Sn₂NiMg₈ (space group Immm, No. 71); ML-DFT-r2SCAN; rms Fermi velocity: 6.86 ×10⁵ m/s
Ni5ZnSi (space group P4/mmm); ML-DFT-r2SCAN; rms Fermi velocity: 3.61 ×10⁵ m/s
C₄Ni₃ (space group P-1, No. 2); ML-DFT-r2SCAN; rms Fermi velocity: 2.94 ×10⁵ m/s
Ir₉Ga₆Nb₃Na₂S₈ (space group P4/mmm, No. 123); ML-r2SCAN+rVV10; rms Fermi velocity: 4.24 ×10⁵ m/s
Hf5Zr3Ta9Os3 (space group R3m); ML-DFT-r2SCAN; rms Fermi velocity: 2.42 ×10⁵ m/s
Y3Ag3Ga8 (space group Immm); ML-DFT-r2SCAN; rms Fermi velocity: 5.29 ×10⁵ m/s
Hf₃Co₄SbIr₈ (space group P-3m1, No. 164); ML-DFT-r2SCAN; rms Fermi velocity: 2.92 ×10⁵ m/s
Ni₃AuCa₂Ge₄ (space group P-4m2, No. 115); ML-DFT-r2SCAN; rms Fermi velocity: 5.82 ×10⁵ m/s
Ru₂Ag₉FeLa₁₇ (space group Immm, No. 71); ML-DFT-r2SCAN; rms Fermi velocity: 1.92 ×10⁵ m/s
La6Rh5In (space group Immm); ML-DFT-r2SCAN; rms Fermi velocity: 4.02 ×10⁵ m/s
Ru₂Mg₃Sc (space group Pmc2₁, No. 26); ML-DFT-r2SCAN; rms Fermi velocity: 3.38 ×10⁵ m/s
Ag₃V₄Ba₃ (space group P4/nbm, No. 125); ML-DFT-r2SCAN; rms Fermi velocity: 2.17 ×10⁵ m/s
Au₁₁RhCu₁₀Fe₂La₄ (space group R3m, No. 160); ML-DFT-r2SCAN; rms Fermi velocity: 3.24 ×10⁵ m/s
V₁₄Nb₇Mn₇Si₇C (space group Ama2, No. 40); ML-DFT-r2SCAN; rms Fermi velocity: 1.74 ×10⁵ m/s
HoZnTi2Al (space group I-4m2); ML-DFT-r2SCAN; rms Fermi velocity: 2.37 ×10⁵ m/s
Ag₂Pd₆S (space group Fm-3m, No. 225); ML-DFT-r2SCAN; rms Fermi velocity: 3.70 ×10⁵ m/s
Ni₁₀Cu₃Sc₂Zr₁₈P₈ (space group P-62m, No. 189); ML-DFT-r2SCAN; rms Fermi velocity: 1.97 ×10⁵ m/s
In₃WY₃Si₂ (space group P-62m, No. 189); ML-DFT-r2SCAN; rms Fermi velocity: 3.35 ×10⁵ m/s
Y4ErTi6Bi4Sb2 (space group P-6m2); ML-DFT-r2SCAN; rms Fermi velocity: 2.34 ×10⁵ m/s
Sr₃CaLa₈Sb₁₆Pd₁₆ (space group Pmmm, No. 47); ML-DFT-r2SCAN; rms Fermi velocity: 4.49 ×10⁵ m/s
PtZrHf (space group Fmmm, No. 69); ML-DFT-r2SCAN; rms Fermi velocity: 2.64 ×10⁵ m/s
Sn₆NiSc₂ (space group Cmmm, No. 65); ML-DFT-r2SCAN; rms Fermi velocity: 7.18 ×10⁵ m/s
CaPt5Sb2 (space group Immm); ML-DFT-r2SCAN; rms Fermi velocity: 3.98 ×10⁵ m/s
GaIr₆Pt (space group P4/mmm, No. 123); ML-DFT-r2SCAN; rms Fermi velocity: 4.17 ×10⁵ m/s